Estimated by a model fitted to DFT

According to ML-estimated DFT-HSE06, the Mn–F complex (Mn(i)–F(O)) in monoclinic ZrO2 (P21/c, no. 14) has an association energy (F(O)^0 + Mn(i)^-1 -> (F(O)–Mn(i))^-1, isolated defects minus complex) of 0.3 eV.
At the estimated DFT-HSE06 level, the Mg–Ge complex (Mg(Hf)–Ge(Zr)) in monoclinic ZrHfO4 (Pc, no. 7) (an ordered alloy) shows an association energy (Ge(Zr)^0 + Mg(Hf)^+1 -> (Ge(Zr)–Mg(Hf))^+1, isolated defects minus complex) of 0.85 eV.
According to estimated DFT-HSE06, the Na–S complex (Na(i)–S(Si)) in c-Si has an association energy (S(Si)^+1 + Na(i)^+1 -> (S(Si)–Na(i))^+2, isolated defects minus complex) of -0.14 eV.
According to ML-estimated DFT-HSE06, Li on B's site next to interstitial N in cubic BAs (F-43m) has an association energy (Li(B)^0 + N(i)^0 -> (Li(B)–N(i))^0, isolated defects minus complex) of 1.44 eV.